Rough figures, taken from calculations and perturbed at random.

Evaluating the Ec(Bi2Te2Se) - Ec(Bi2O2S) for R-3m Bi2Te2Se(0001) on Pnnm Bi2O2S(110) with approximate r2SCAN+rVV10 with HSE06 band edges gives -1.6 eV.
Question: For hexagonal CdSe(11-20) on a Ca3BiN(110) substrate, what is the Ec(CdSe) - Ec(Ca3BiN) in approximate r2SCAN+rVV10 with HSE06 band edges? Answer: about -1.6 eV.
The table lists the approximate r2SCAN+rVV10 with HSE06 band edges Ec(MgWO4) - Ec(C) for MgWO4(110) on a cubic C(110) substrate as about -3.5 eV.
Evaluating the Ec(SiO2) - Ec(MoSe2) for P41212 SiO2(101) on P63/mmc MoSe2(0001) with approximate r2SCAN+rVV10 with HSE06 band edges gives about 1.9 eV.
Using approximate r2SCAN+rVV10 with HSE06 band edges, we find that the Ec(LaSF) - Ec(GaN) for LaSF(001) on a cubic GaN(100) substrate is -1.08 eV.
The Ec(SiC) - Ec(BP) obtained with approximate r2SCAN+rVV10 with HSE06 band edges for 6H SiC(0001)A on F-43m BP(111)B is about -0.1 eV.
According to approximate r2SCAN+rVV10 with HSE06 band edges, the Ec(SiC) - Ec(Ca2Ga2O5) for SiC(110) (F-43m) on a Ca2Ga2O5(010) substrate equals about 0.03 eV.
The approximate r2SCAN+rVV10 with HSE06 band edges functional places the Ec(CdZnTe2) - Ec(ThOSe) for CdZnTe2(001) [zincblende (100)] on a ThOSe(001) substrate at about 1.58 eV.
The approximate r2SCAN+rVV10 with HSE06 band edges number for the Ec(LaOS) - Ec(Pr2O2Se) of LaOS(110) on a Pr2O2Se(0001) substrate (remark: 4f levels left out) is about -0.3 eV.
